KLi₂MoF₆ [P2/c], T = 300 K | ML-r2SCAN+U | heat capacity weighted anharmonic linewidth percent of frequency 6.46
NaAuF₄ [C2/c], T = 300 K | ML-DFT-r2SCAN | heat capacity weighted anharmonic linewidth percent of frequency 5.92
Ra₄SrS₅ [R3̄m], T = 300 K | ML-r2SCAN+rVV10 | heat capacity weighted anharmonic linewidth percent of frequency 2.25
Ra₂MgSb₂ [Ibam], T = 300 K | ML-r2SCAN+rVV10 | heat capacity weighted anharmonic linewidth percent of frequency 1.73
MgPuF₆ [R3̄], T = 300 K | ML-r2SCAN+U | heat capacity weighted anharmonic linewidth percent of frequency 3.90
BaYTe₂F [P4/mmm], T = 300 K | ML-r2SCAN+rVV10 | heat capacity weighted anharmonic linewidth percent of frequency 3.79
Zn2Ti3O8 [Pca21], at 300 K | ML-DFT-r2SCAN | heat capacity weighted anharmonic linewidth percent of frequency 4.16
K₄TeO₄ [P1̄], T = 300 K | ML-DFT-r2SCAN | heat capacity weighted anharmonic linewidth percent of frequency 6.77
KY(SeO₃)₂ [Pnma], T = 300 K | ML-DFT-r2SCAN | heat capacity weighted anharmonic linewidth percent of frequency 4.91
AlCrN₂ [Pna2₁], T = 300 K | ML-DFT-r2SCAN | heat capacity weighted anharmonic linewidth percent of frequency 0.32
Sr4CdCu2NiO8 [P-4], at 300 K | ML-DFT-r2SCAN | heat capacity weighted anharmonic linewidth percent of frequency 3.18
Al₂Zn₂S₅ [P1̄], T = 300 K | ML-r2SCAN+rVV10 | heat capacity weighted anharmonic linewidth percent of frequency 1.89
Hf₃ZrSeO₇ [C2], T = 300 K | ML-DFT-r2SCAN | heat capacity weighted anharmonic linewidth percent of frequency 2.00
K₂MgTl₄Zn₂F₁₂ [P1̄], T = 300 K | ML-DFT-r2SCAN | heat capacity weighted anharmonic linewidth percent of frequency 7.90
TlLaTe₂ [R3̄m], T = 300 K | ML-r2SCAN+rVV10 | heat capacity weighted anharmonic linewidth percent of frequency 3.03
La8Zr3Sc4Ti6O36 [P-1], at 300 K | ML-DFT-r2SCAN | heat capacity weighted anharmonic linewidth percent of frequency 3.22